About these data: all values are estimated by a machine-learned model of the named method and are neither calculated nor measured. Some random noise has been added.

Entry for one Se atom in place of a host Si atom at the interface that Si(110) forms with Be (remark: an idealized interface): ML-estimated r2SCAN bulk-to-interface segregation energy = -2.1 eV.
The ML-estimated r2SCAN value of the interfacial dopant segregation energy for substitutional Sn on the Ge site at the interface that Ge(111) forms with Hf5Ge3 (remark: an idealized interface) is -0.3 eV.
With the ML-estimated r2SCAN functional, the segregation energy (final minus initial energy as the dopant leaves the semiconductor interior for the best interface site) for Ag at an interstitial site at the interface between WGe2 and Si(110) (remark: an idealized interface) works out to -1.7 eV.
Turning to the Nb interstitial in the interfacial region of amorphous Hf0.6Mg0.4O1.6/Si(001) (remark: an idealized interface; a learned potential made the glass), the ML-estimated r2SCAN segregation energy per dopant atom amounts to 0.09 eV.
Here the interfacial segregation energy for a substitutional As atom at the interface of Sb on Si(110) (remark: an idealized interface) is given by ML-estimated r2SCAN as -0.58 eV.
Using ML-estimated r2SCAN, we find that the segregation energy (final minus initial energy as the dopant leaves the semiconductor interior for the best interface site) for Mg substituting for Si at the interface that Si(001) forms with EuSi2 (ThSi2 type) (remark: an idealized interface) is -3.0 eV.
Checked the ML-estimated r2SCAN segregation energy (best interface site versus semiconductor bulk, negative values favour pile-up) for an interface between LaSi2 and SiGe(110) containing Pt at an interstitial site (remark: an idealized interface) and got -3.0 eV.
If you need the minimum segregation energy (interface minus semiconductor interior, at the most favourable site) for the NbH2/Si(110) heterointerface hosting an interstitial Au atom (remark: an idealized interface), ML-estimated r2SCAN gives -2.6 eV.
ML-estimated r2SCAN predicts the dopant segregation energy (best interface site relative to the semiconductor interior, negative if the interface is preferred) for interstitial Ti at the Eu (bcc)/SiGe(001) interface (remark: an idealized interface) to be -1.16 eV.
At the ML-estimated r2SCAN level, the dopant segregation energy for the N-on-Si substitution at the interface of Si(111) with an overlayer of PdGa (remark: an idealized interface) is -2.6 eV.
The value we adopt for the ML-estimated r2SCAN segregation energy (negative when the best interface site is more stable than a site inside the semiconductor) of C at an interstitial site at an interface site in the SrSi (relaxed from COD 1538529)/Si(110) stack (remark: an idealized interface) is about -2.5 eV.
Turning to substitutional B at the plane of contact between Y5Ge3 and Si(111) (remark: an idealized interface), the ML-estimated r2SCAN segregation energy (energy change on moving the dopant from inside the semiconductor to its most stable interface site) amounts to about -0.9 eV.
Entry for an extra Zn atom between lattice sites at the plane of contact between HfMo2 and SiGe(001) (remark: an idealized interface): ML-estimated r2SCAN energy of segregation (dopant at the optimal interface site minus dopant in the semiconductor) = -2.30 eV.
